Approximate values from a learned model

formula, space group, system, method, remark, (+1/0) charge transition level above the VBM [eV]
LaGaO3, P4/mbm, zirconium replacing lanthanum (Zr_La), ML-r2SCAN with HSE06 band edges, further charges may be stable, 4.55